ML estimates for real and hypothetical materials (not first-principles results).

With ML-hybrid DFT (HSE06), we obtain for Na5Y4Ge4O16F [I-4] a high-frequency dielectric constant of 3.00.